Learned estimates of DFT results (not simulated directly)

When MgAg6Au5 (space group C2/m, #12) is calculated with ML-r²SCAN, the interband ε2 at 0.5 eV is 82.

We ran ML-r²SCAN on CaYGa4CuO (space group Amm2, #38) and found that its interband ε2 at 0.5 eV is 42.1.

When Zr15ScGe7N6 (space group I4mm, #107) is calculated with ML-r²SCAN, the interband ε2 at 0.5 eV is 62.

When La2Ga2Ge2C (space group C2/m, #12) is calculated with ML-r²SCAN, the interband ε2 at 0.5 eV is 23.6.